Machine-learning estimates, not calculations

orthorhombic BeSiN2(010) grown on orthorhombic Ca2Ge(100) by ML-estimated r²SCAN+rVV10 -> work of separation per unit area 1.78 J m⁻²
cubic ZrRh3(111) grown on hexagonal Hf(0001) by ML-estimated r²SCAN+rVV10 -> work of separation per unit area 5.22 J m⁻²